Estimated by a model fitted to DFT

| crystal | method | remark | interfacial work of separation [J/m2] |
|---|---|---|---|
| Au (001) bonded to V₂O₅ (001) (shcherbinaite type) | ML-estimated r2SCAN+rVV10 | this method failed a lab check: a work of adhesion's change between two substrates | 0.59 |
| Ir₃Si (101)/Ti₅Si₃ (101̄1) | ML-estimated r2SCAN+rVV10 | - | 5.11 |